Estimates, from a fitted model

For each compound: ML-estimated thermal conductivity λ [W m⁻¹ K⁻¹]; ML-estimated volume modulus [GPa]; ML-estimated elastic modulus E [GPa]
Na1 O1 S1 Yb1, 3.36, 70, 97
P0.2As0.8, 4.69, 36, 60
CuBiSeCl2, 0.82, 41, 44.6
Ge0.64Sn0.36, 11.6, 64, 84
Ag1 Cs3 Te2, 0.60, 13, 14.9
Cr5 P1 S10 (P212121, orthorhombic), 2.93, 62, 88
Sc0.11Al0.89N, 9.8, 190, 269
Co1 Sb1 Sc1, 4.63, 110, 154
As1 Se1 Si1 (Pnna, orthorhombic), 3.17, 22, 36.2
CrGeF3, 2.00, 42, 54
Si1 Sn3 Zn8 (Fm-3m, cubic), 25.9, 61, 75
TaSe1.8Te0.2, 3.38, 50, 69
Ba1 K2 O4 Sn1, 2.07, 58, 71
Gd2.98Pb0.02Fe5O12, 4.49, 160, 182
Cu0.4982Ag0.0318Fe0.54Cr2.05Se4, 1.90, 72, 81
In1 Sb1 Te3 (R-3, rhombohedral), 0.56, 33, 36.3